Estimated by a model fitted to DFT

P63/mmc Tc(0001) on Pm-3m SrMg(100) by ML-estimated r2SCAN+rVV10 => work of separation 2.43 J/m²